Task: estimate the ML model of a dielectric-dependent hybrid+SOC result for Y0.5Bi0.5InO3/BaSnO3 on CaTiO3(001) (remark: this method failed a lab check).
Answer: CBO (second layer relative to the first layer) -1.99 eV

Task: estimate the ML model of a dielectric-dependent hybrid+SOC result for the La0.5Y0.5Al0.25Sc0.75O3/PbSnO3 interface (substrate: Ca0.5Pb0.5Zr0.5Sn0.5O3(001)) (remark: this method failed a lab check).
Answer: CBO (second layer relative to the first layer) -2.64 eV

Q: What does an ML model of a dielectric-dependent hybrid+SOC give for Sr0.5Pb0.5Zr0.25Ge0.75O3/PbHfO3 on SrTiO3(001) (remark: this method failed a lab check)?
A: The CBO (second layer relative to the first layer) is -0.45 eV.

Q: What does an ML model of a dielectric-dependent hybrid+SOC give for the β-Al0.25In0.5Ga1.25O3/β-(Al0.75Ga0.25)2O3 interface (substrate: β-Al0.5Ga1.5O3(010)) (remark: this method failed a lab check)?
A: The CBO (second layer relative to the first layer) is 1.88 eV.

Task: estimate the ML model of a dielectric-dependent hybrid+SOC result for the PbZrO3/KNbO3 interface (substrate: LaInO3(001)) (remark: this method failed a lab check).
Answer: CBO (second layer relative to the first layer) -1.35 eV

Q: What does an ML model of a dielectric-dependent hybrid+SOC give for the CaSn0.5Ge0.5O3/AgNbO3 interface (substrate: La0.5Bi0.5AlO3(001)) (remark: this method failed a lab check)?
A: The CBO (second layer relative to the first layer) is -1.30 eV.

Q: What does an ML model of a dielectric-dependent hybrid+SOC give for the CaTiO3/NaNb0.75Sb0.25O3 interface (substrate: SrTiO3(001)) (remark: this method failed a lab check)?
A: The CBO (second layer relative to the first layer) is -0.44 eV.

Q: What does an ML model of a dielectric-dependent hybrid+SOC give for the K0.5Ag0.5NbO3/BaHf0.75Ti0.25O3 interface (substrate: Sr0.5Pb0.5Sn0.5Ti0.5O3(001)) (remark: this method failed a lab check)?
A: The CBO (second layer relative to the first layer) is 1.25 eV.

Task: estimate the ML model of a dielectric-dependent hybrid+SOC result for the KTa0.75Nb0.25O3/LaAl0.25In0.75O3 interface (substrate: SrSn0.5Ti0.5O3(001)) (remark: this method failed a lab check).
Answer: CBO (second layer relative to the first layer) 2.14 eV

Q: What does an ML model of a dielectric-dependent hybrid+SOC give for β-Al0.75In0.25GaO3/β-Al1.25In0.5Ga0.25O3 on β-Al0.5In0.5GaO3(−201) (remark: this method failed a lab check)?
A: The CBO (second layer relative to the first layer) is 0.20 eV.

Task: estimate the ML model of a dielectric-dependent hybrid+SOC result for the K0.5Na0.5Ta0.25Nb0.75O3/LaAl0.5Sc0.5O3 interface (substrate: KNbO3(001)) (remark: this method failed a lab check).
Answer: CBO (second layer relative to the first layer) 3.13 eV

Q: What does an ML model of a dielectric-dependent hybrid+SOC give for the β-AlIn0.25Ga0.75O3/β-Al0.5In0.25Ga1.25O3 interface (substrate: β-AlGaO3(−201)) (remark: this method failed a lab check)?
A: The CBO (second layer relative to the first layer) is -0.37 eV.

Task: estimate the ML model of a dielectric-dependent hybrid+SOC result for the LaAl0.25Sc0.75O3/BaSnO3 interface (substrate: SrHfO3(001)) (remark: this method failed a lab check).
Answer: CBO (second layer relative to the first layer) -3.52 eV

Q: What does an ML model of a dielectric-dependent hybrid+SOC give for the AgNbO3/PbZr0.25Ge0.75O3 interface (substrate: Ba0.5Sr0.5TiO3(001)) (remark: this method failed a lab check)?
A: The CBO (second layer relative to the first layer) is 0.88 eV.

Q: What does an ML model of a dielectric-dependent hybrid+SOC give for YGaO3/BiAl0.25Sc0.75O3 on Na0.5Ag0.5SbO3(001) (remark: this method failed a lab check)?
A: The CBO (second layer relative to the first layer) is -1.48 eV.

Task: estimate the ML model of a dielectric-dependent hybrid+SOC result for the Sr0.5Pb0.5SnO3/AgNbO3 interface (substrate: KTaO3(001)) (remark: this method failed a lab check).
Answer: CBO (second layer relative to the first layer) -1.00 eV

Task: estimate the ML model of a dielectric-dependent hybrid+SOC result for the β-(In0.125Ga0.875)2O3/β-AlGaO3 interface (substrate: β-Al0.75In0.25GaO3(001)) (remark: this method failed a lab check).
Answer: CBO (second layer relative to the first layer) 1.07 eV

Q: What does an ML model of a dielectric-dependent hybrid+SOC give for NaSbO3/PbZr0.75Sn0.25O3 on GdScO3(001) (remark: this method failed a lab check)?
A: The CBO (second layer relative to the first layer) is 1.63 eV.

Q: What does an ML model of a dielectric-dependent hybrid+SOC give for the LaScO3/KTaO3 interface (substrate: Ba0.5Sr0.5ZrO3(001)) (remark: this method failed a lab check)?
A: The CBO (second layer relative to the first layer) is -2.36 eV.

Task: estimate the ML model of a dielectric-dependent hybrid+SOC result for PbHf0.25Ti0.75O3/BaHf0.25Ti0.75O3 on K0.5Ag0.5NbO3(001) (remark: this method failed a lab check).
Answer: CBO (second layer relative to the first layer) 0.00 eV

Q: What does an ML model of a dielectric-dependent hybrid+SOC give for the K0.5Ag0.5NbO3/La0.5Y0.5Al0.75Ga0.25O3 interface (substrate: SrTiO3(001)) (remark: this method failed a lab check)?
A: The CBO (second layer relative to the first layer) is 3.59 eV.

Q: What does an ML model of a dielectric-dependent hybrid+SOC give for the SrTiO3/CaZr0.5Ge0.5O3 interface (substrate: AgTa0.75Nb0.25O3(001)) (remark: this method failed a lab check)?
A: The CBO (second layer relative to the first layer) is 2.33 eV.

Task: estimate the ML model of a dielectric-dependent hybrid+SOC result for β-AlIn0.5Ga0.5O3/β-Al0.5In0.25Ga1.25O3 on β-Al0.5Ga1.5O3(010) (remark: this method failed a lab check).
Answer: CBO (second layer relative to the first layer) 0.23 eV

Task: estimate the ML model of a dielectric-dependent hybrid+SOC result for β-Al0.75In0.25GaO3/β-Al1.5In0.5O3 on β-Al0.5In0.25Ga1.25O3(001) (remark: this method failed a lab check).
Answer: CBO (second layer relative to the first layer) 0.37 eV